Machine-learning estimates, not calculations

At the ML-predicted r²SCAN+rVV10 level, cubic TbHg(111)/cubic AlSb(110) (remark: this method failed a lab check: work of separation) shows a work of interfacial separation of 1.8 J m⁻².
At the ML-predicted r²SCAN+rVV10 level, Pm-3m TbZn(100) on P63/mcm Nb5N6(10-10) shows a work of interfacial separation of 4.2 J m⁻².
According to ML-predicted r²SCAN+rVV10, monoclinic LaTaO₄(100)/hexagonal CaP(101̄0) has a work of interfacial separation of 1.4 J m⁻².
According to ML-predicted r²SCAN+rVV10, hexagonal La₁₀Si₈O₃(101̄0)/hexagonal Ti₃Al(101̄0) has a work of interfacial separation of 2.8 J m⁻².
At the ML-predicted r²SCAN+rVV10 level, cubic YB₆(110)/tetragonal NbTe₄(100) shows a work of interfacial separation of 1 J m⁻².
According to ML-predicted r²SCAN+rVV10, tetragonal Gd₂BiO₂(101)/cubic VRh₃(100) has a work of interfacial separation of 2.5 J m⁻².
According to ML-predicted r²SCAN+rVV10, tetragonal TaRu(101)/trigonal Sc₂C(101̄0) has a work of interfacial separation of 2.8 J m⁻².
According to ML-predicted r²SCAN+rVV10, orthorhombic TaB(010)/rhombohedral KNdS₂(0001) (remark: this method failed a lab check: work of separation) has a work of interfacial separation of 0.7 J m⁻².
At the ML-predicted r²SCAN+rVV10 level, cubic MgCu₂(111)/cubic Au(111) shows a work of interfacial separation of 3 J m⁻².
At the ML-predicted r²SCAN+rVV10 level, R-3m PtCoO2(11-20) on Ccce AuSn4(001) shows a work of interfacial separation of 1.8 J m⁻².
At the ML-predicted r²SCAN+rVV10 level, tetragonal TiAlN₂(110) [rock salt (100)]/cubic YSe(100) shows a work of interfacial separation of 0.8 J m⁻².
According to ML-predicted r²SCAN+rVV10, hexagonal HfB₂(112̄0)/W(100) [Pm3̄n] has a work of interfacial separation of 5.4 J m⁻².
At the ML-predicted r²SCAN+rVV10 level, cubic LaSb(100)/hexagonal Nd(0001) shows a work of interfacial separation of 1.4 J m⁻².
According to ML-predicted r²SCAN+rVV10, cubic YAg(111)/trigonal HfTe₂(0001) has a work of interfacial separation of 1.4 J m⁻².
According to ML-predicted r²SCAN+rVV10, R-3m PtCoO2(0001) on P-3m1 BaMg2Sb2(0001) (remark: this method failed a lab check: work of separation) has a work of interfacial separation of 3.3 J m⁻².
According to ML-predicted r²SCAN+rVV10, monoclinic Ir₄Si₅(001)/cubic Ni₃Ge(100) has a work of interfacial separation of 4.9 J m⁻².
At the ML-predicted r²SCAN+rVV10 level, Pt₃Sn(111) in contact with Ta₃N₅(110) (pseudobrookite type) (remark: this method failed its lab check) shows a work of separation (WoS) of 1.6 J m⁻².
According to ML-predicted r²SCAN+rVV10, orthorhombic Pd₃S(111)/trigonal ZrS₂(0001) (remark: this method failed a lab check: work of separation) has a work of interfacial separation of 1.2 J m⁻².
At the ML-predicted r²SCAN+rVV10 level, monoclinic Nb₆C₅(111̄)/hexagonal Mg(0001) shows a work of interfacial separation of 2.6 J m⁻².
According to ML-predicted r²SCAN+rVV10, cubic AlSb(100)/cubic CdS(100) has a work of interfacial separation of 2.3 J m⁻².
At the ML-predicted r²SCAN+rVV10 level, cubic TmAu(110)/cubic CuI(110) (remark: this method failed a lab check: work of separation) shows a work of interfacial separation of 1.4 J m⁻².
At the ML-predicted r²SCAN+rVV10 level, tetragonal TiAl₃(001)/tetragonal NbPd₃(001) shows a work of interfacial separation of 5.3 J m⁻².
At the ML-predicted r²SCAN+rVV10 level, Hf(0001) in contact with Mo₅Si₃(101) (W5Si3 type) (remark: this method has passed no lab check, and failed one on pairs that react) shows a work of separation (WoS) of 4.5 J m⁻².
At the ML-predicted r²SCAN+rVV10 level, hexagonal Zr(0001)/cubic BaZrO₃(110) (remark: this method failed a lab check: work of separation) shows a work of interfacial separation of 2 J m⁻².
At the ML-predicted r²SCAN+rVV10 level, P42/mnm CoGa3(100) on Pm-3m TiRu(100) shows a work of interfacial separation of 4.4 J m⁻².
At the ML-predicted r²SCAN+rVV10 level, cubic SmRh(111)/hexagonal WN(0001) shows a work of interfacial separation of 4.7 J m⁻².
At the ML-predicted r²SCAN+rVV10 level, orthorhombic AuSn₄(001)/rhombohedral InF₃(011̄2) (remark: this method failed a lab check: work of separation) shows a work of interfacial separation of 0.7 J m⁻².
According to ML-predicted r²SCAN+rVV10, tetragonal Gd₂BiO₂(103)/orthorhombic K₂PtS₂(011) (remark: this method failed a lab check: work of separation) has a work of interfacial separation of 0.7 J m⁻².
According to ML-predicted r²SCAN+rVV10, cubic ScPd₃(111)/trigonal La₂O₂S(0001) (remark: this method failed a lab check: work of separation) has a work of interfacial separation of 1.3 J m⁻².
At the ML-predicted r²SCAN+rVV10 level, Tl(0001) in contact with TiO₂(001) (anatase structure) (remark: this method failed a lab check: a work of adhesion's change between two substrates) shows a work of separation (WoS) of 0.5 J m⁻².
According to ML-predicted r²SCAN+rVV10, cubic RhSi(100)/rhombohedral MgCO₃(101̄4) (remark: this method failed a lab check: work of separation) has a work of interfacial separation of 0.4 J m⁻².
At the ML-predicted r²SCAN+rVV10 level, cubic DyH₂(110)/orthorhombic NbB(010) shows a work of interfacial separation of 2.5 J m⁻².